Estimates for ideal, clean interfaces

Q: What does ML-estimated r2SCAN+rVV10 give for hexagonal Cr2AlC(0001) deposited on orthorhombic Li2PdO2(001) (remark: this method failed a lab check: work of separation)?
A: The work of separation is 1.9 J/m².

Q: What does ML-estimated r2SCAN+rVV10 give for orthorhombic HfGeTe4(010) deposited on orthorhombic ScAlN2(110) [wurtzite (10-10)]?
A: The work of separation is 0.4 J/m².

Task: estimate the ML-estimated r2SCAN+rVV10 result for cubic YAg(110) deposited on orthorhombic Cu2SnTe3(010).
Answer: work of separation 1.7 J/m²

Q: What does ML-estimated r2SCAN+rVV10 give for cubic ZnGa2O4(110) deposited on tetragonal K2UO4(001)?
A: The work of separation is 0.8 J/m².

Q: What does ML-estimated r2SCAN+rVV10 give for tetragonal Cr5B3(101) deposited on monoclinic Al2O3(100) (remark: this method failed a lab check: work of separation)?
A: The work of separation is 1.3 J/m².

Q: What does ML-estimated r2SCAN+rVV10 give for rhombohedral PdCoO2(01-15) deposited on cubic ZrRh3(111)?
A: The work of separation is 3.1 J/m².

Task: estimate the ML-estimated r2SCAN+rVV10 result for trigonal Sb2Te(0001) deposited on tetragonal FePt(001).
Answer: work of separation 2.2 J/m²

Task: estimate the ML-estimated r2SCAN+rVV10 result for Ibam Na3AgO2(110) on Fm-3m MgO(100).
Answer: work of separation 0.9 J/m²

Q: What does ML-estimated r2SCAN+rVV10 give for cubic TmMg(100) deposited on cubic YbHg(100)?
A: The work of separation is 2.8 J/m².

Task: estimate the ML-estimated r2SCAN+rVV10 result for tetragonal HfH2(101) deposited on tetragonal Nb5Se4(110).
Answer: work of separation 1.5 J/m²

Task: estimate the ML-estimated r2SCAN+rVV10 result for monoclinic Pt3Si(11-1) deposited on hexagonal La(0001).
Answer: work of separation 3.8 J/m²

Q: What does ML-estimated r2SCAN+rVV10 give for Fd-3m LiZn(100) on C2/c Li3TaO4(001) (remark: this method failed a lab check: work of separation)?
A: The work of separation is 1.2 J/m².

Task: estimate the ML-estimated r2SCAN+rVV10 result for tetragonal WB(001) deposited on hexagonal C(0001).
Answer: work of separation 0.5 J/m²

Task: estimate the ML-estimated r2SCAN+rVV10 result for Zn(0001) deposited on WC-terminated ζ-Fe2N-type W2C(110) (remark: this method has passed no lab check, and failed one on pairs that react).
Answer: work of separation 2.7 J/m²

Q: What does ML-estimated r2SCAN+rVV10 give for cubic RuAl(110) deposited on monoclinic Ba2ZnO3(010) (remark: this method failed a lab check: work of separation)?
A: The work of separation is 0.8 J/m².

Task: estimate the ML-estimated r2SCAN+rVV10 result for cubic TmTl(100) deposited on cubic ZnTe(100) (remark: this method failed a lab check: work of separation).
Answer: work of separation 2 J/m²

Q: What does ML-estimated r2SCAN+rVV10 give for cubic ZrRu(110) deposited on hexagonal LaZn5(11-21)?
A: The work of separation is 3 J/m².

Task: estimate the ML-estimated r2SCAN+rVV10 result for trigonal CaMg2As2(0001) deposited on trigonal MgCl2(0001).
Answer: work of separation 0.2 J/m²

Task: estimate the ML-estimated r2SCAN+rVV10 result for cubic TaN(100) deposited on hexagonal MoTe2(0001) (remark: this method failed a lab check: work of separation).
Answer: work of separation 0.9 J/m²

Q: What does ML-estimated r2SCAN+rVV10 give for cubic LaBi(100) deposited on orthorhombic KAs(001) (remark: this method failed a lab check: work of separation)?
A: The work of separation is 0.4 J/m².

Task: estimate the ML-estimated r2SCAN+rVV10 result for cubic Mo(110) deposited on hexagonal Ti3Al(10-10).
Answer: work of separation 4.6 J/m²

Q: What does ML-estimated r2SCAN+rVV10 give for cubic Ta(111) deposited on cubic ZrN(100)?
A: The work of separation is 3.2 J/m².

Task: estimate the ML-estimated r2SCAN+rVV10 result for cubic Ta(100) deposited on tetragonal Ta2B(101).
Answer: work of separation 5.2 J/m²

Task: estimate the ML-estimated r2SCAN+rVV10 result for hexagonal V2AlC(0001) deposited on orthorhombic GeSe(100) (remark: this method failed a lab check: work of separation).
Answer: work of separation 2.9 J/m²

Q: What does ML-estimated r2SCAN+rVV10 give for I41/a BaMoO4(001) on Amm2 BaTiO3(100)?
A: The work of separation is 1.2 J/m².

Q: What does ML-estimated r2SCAN+rVV10 give for hexagonal Nd(0001) deposited on cubic BeSe(111)A (remark: this method failed a lab check: work of separation)?
A: The work of separation is 1.9 J/m².

Task: estimate the ML-estimated r2SCAN+rVV10 result for trigonal Ti6O(10-10) deposited on tetragonal TiAl(101).
Answer: work of separation 3.5 J/m²

Task: estimate the ML-estimated r2SCAN+rVV10 result for Pd(001) deposited on litharge-type SnO(001) (remark: this method failed a lab check: a work of adhesion's change between two substrates).
Answer: work of separation 2.3 J/m²

Task: estimate the ML-estimated r2SCAN+rVV10 result for rhombohedral Ba2NF(01-12) deposited on trigonal MgBr2(0001).
Answer: work of separation 0.3 J/m²

Q: What does ML-estimated r2SCAN+rVV10 give for Pbcn W2C(111) on Fm-3m NaI(110) (remark: this method failed a lab check: work of separation)?
A: The work of separation is 0.9 J/m².

Q: What does ML-estimated r2SCAN+rVV10 give for tetragonal MnAl(001) deposited on orthorhombic RuB2(110)?
A: The work of separation is 4.2 J/m².

Q: What does ML-estimated r2SCAN+rVV10 give for orthorhombic PtGe2(101) deposited on monoclinic Co2Al9(001)?
A: The work of separation is 2.9 J/m².